Approximate values from a learned model for materials that may not exist.

Mo(110)/1L WSi₂N₄ junction by ML-r2SCAN+rVV10 => unrelaxed work of separation 0.88 J/m²
monolayer ZrS2 on Au(100) by ML-r2SCAN+rVV10 => unrelaxed work of separation 0.73 J/m²